Calculated results with some random noise added

cubic Y2O3, 1NN complex of the Si_Y substitutional defect with the F_O substitutional defect | approximate HSE06 | binding energy (positive if they attract) (F_O(+1) + Si_Y(-1) → F_O–Si_Y(0)): 1.64 eV
silicon, substitutional Te on the Si site and the O_i defect side by side | approximate HSE06 | binding energy of the 0 complex: 0.21 eV
InGaZnO4 (space group P2/m), Sn in place of one Ga atom paired with the Ga vacancy, an ordered alloy | approximate HSE06 (remark: v_Ga can rearrange into a lower defect) | fixed-charge binding energy (q = -2): 1.71 eV
m-HfO2, Sr-on-Hf substitution and In occupying one Hf site on neighbouring sites | approximate HSE06 (remark: the host may rearrange around In_Hf–Sr_Hf(-1); the host may rearrange around Sr_Hf(0)) | binding energy (positive if they attract) (In_Hf(-1) + Sr_Hf(0) → In_Hf–Sr_Hf(-1)): 0.72 eV
monoclinic ZrO2 (space group P21/c), first-neighbour pair formed by C substituting for O and one Cl atom in place of a host O atom | approximate HSE06 (remark: a level of C_O–Cl_O may be missing) | binding energy, neutral complex from neutral partners: 2.32 eV
wurtzite GaN (space group P63mc), C on Ga's site next to interstitial N | approximate HSE06 | binding energy with pair and constituents neutral: 3.91 eV
zinc-blende AlAs, interstitial Co atoms [+1], unpaired electrons: 2 | approximate r2SCAN | hopping barrier for long-range diffusion (in all three dimensions): 0.59 eV
β-Ga2O3, Zr_Ga-O_i complex | approximate HSE06 | pair binding energy at total charge -1: 2.14 eV
diamond-cubic Ge, Bi at a site normally held by Ge paired with substitutional P on the Ge site at nearest-neighbour distance | approximate HSE06 | equilibrium binding energy at the valence band's top: -0.69 eV
wurtzite AlN, Ga_Al substitution paired with Li substituting for Al | approximate HSE06 | binding energy (positive if they attract) (Ga_Al(0) + Li_Al(-2) → Ga_Al–Li_Al(-2)): -0.3 eV
rutile GeO2, nearest-neighbor pair of a Ge vacancy and Sb on the Ge site | approximate HSE06 (remark: v_Ge(-4) may not be converged; v_Ge can rearrange into a lower defect) | equilibrium binding energy at the conduction band's bottom: 1.96 eV
β-Si3N4, B_Si substitutional defect and substitutional Al on the Si site on neighbouring sites | approximate HSE06 (remark: the host may rearrange around Al_Si–B_Si(+1)) | pair binding energy for a Fermi level at the valence band's top: 1.04 eV
rutile TiO2 (space group P42/mnm), nearest-neighbour pair of the V_O defect and Nb on the Ti sublattice | approximate HSE06 (remark: sensitive to the host's soft mode; Nb_Ti–v_O(+3) may not be converged) | defect-pair binding energy for Nb_Ti(+1) + v_O(+2) → Nb_Ti–v_O(+3): 0.04 eV
Sc2O3 (space group Ia-3), Al substituting Sc and migrating via a Sc vacancy with charge -3, bixbyite | approximate HSE06 | activation energy for migration (in all three dimensions): 1.95 eV
SrTiO3 (space group I4/mcm), migration of interstitial Si, tetragonal, charge +4 | approximate HSE06 | activation energy for migration (in all three dimensions): 1.44 eV
SiC (space group P63mc), vacancy-mediated O_C (V_C partner) in the 0 charge state, 4H | approximate HSE06 | migration barrier (within the (0 0 1) plane): 3.66 eV
α-Al2O3, single H interstitial in the first coordination shell of F at a site normally held by O | approximate HSE06 | position of the 0/-2 level above the VBM: 7.51 eV
hexagonal La2O3 (space group P-3m1), substitutional Sr on the La site immediately neighbouring a single F atom replacing O | approximate HSE06 | binding energy (positive if they attract) (F_O(+1) + Sr_La(0) → F_O–Sr_La(+1)): 0.1 eV
alpha-quartz SiO2, substitutional Sn on the Si site paired with B occupying one Si site at nearest-neighbour distance | approximate HSE06 | fixed-charge binding energy (q = 0): 0.3 eV
BN (space group F-43m), N vacancy adjacent to S on the N sublattice | approximate HSE06 (remark: S_N–v_N can rearrange into a lower defect; v_N can rearrange into a lower defect) | binding energy of the +1 complex: 1.25 eV
rock-salt MgO, Ti at a site normally held by Mg adjacent to substitutional N on the O site | approximate HSE06 | binding energy (positive if they attract) (N_O(-1) + Ti_Mg(+2) → N_O–Ti_Mg(+1)): 2.55 eV
InGaAs2, Au(i) with charge +1, ordered zinc-blende | approximate HSE06 | migration energy (within the (0 0 1) plane): 0.59 eV
rhombohedral perovskite LaAlO3, Ca on La's site next to Si on Al's site | approximate HSE06 | binding energy of the complex formed via Ca_La(0) + Si_Al(+1) → Ca_La–Si_Al(+1): 0.18 eV
bixbyite In2O3, +4 state of the W interstitial | approximate r2SCAN (remark: In r2SCAN a form with the displaced host atom further from the guest, or the host further rearranged, lies up to 1.2 eV below the lowest compact form; If the spin changes on the way, to 2 unpaired electrons, the barrier in r2SCAN could be as low as 1.58 eV; If the spin changes on the way, to 2 unpaired electrons, the barrier in HSE06 could be as low as 1.50 eV) | kinetic barrier to long-range diffusion (in all three dimensions): 1.65 eV